Machine-learning estimates, not calculations

When the Fe_Hf-Te_O complex in monoclinic HfO2 is calculated with ML-HSE06, the defect-pair binding energy for Fe_Hf(0) + Te_O(+2) → Fe_Hf–Te_O(+2) is 2.47 eV.
We ran ML-predicted HSE06 on Si occupying one N site immediately neighbouring O substituting for N in wurtzite GaN (P63mc) and found that its binding energy (positive if they attract) (Fermi level at mid-gap) is 0.51 eV.
We ran surrogate HSE06 on Al on Si's site next to interstitial Be in 4H-SiC and found that its binding energy associated with Al_Si(-1) + Be_i(0) → Al_Si–Be_i(-1) is 0.19 eV.
When substitutional Bi on the Si sublattice paired with Mn at a Si site in Si-I is calculated with ML-estimated HSE06, the binding energy (positive if they attract) (between neutral defects) is 0.96 eV.
When Zr on Al's site next to interstitial Co in α-Al2O3 is calculated with estimated HSE06, the binding energy for all-neutral constituents is 1.38 eV.
When the Te_C-Fe_i complex in diamond is calculated with ML-estimated HSE06, the E_B (neutral) is 2.02 eV.
When the first-neighbour pair formed by the O-on-Ga substitution and the Si-on-Zn substitution in InGaZnO4 (P2/m) (an ordered alloy) is calculated with ML-predicted HSE06, the binding energy at E_F = the conduction band's bottom is 1.34 eV.
When interstitial C next to interstitial Cr in h-BN (P63/mmc) is calculated with ML-estimated HSE06, the reaction energy gain for C_i(-1) + Cr_i(0) → C_i–Cr_i(-1) is 4.08 eV.